Estimated by a model fitted to DFT

{"compound": "3C-gallium monophosphide", "system": "defect pair of a cobalt interstitial defect and tin incorporated on the gallium sublattice (Co_i–Sn_Ga)", "method": "surrogate hybrid DFT (HSE06)", "remark": "shallow levels aren't counted", "double donor level (+1/+2) below Ec [eV]": 0.85}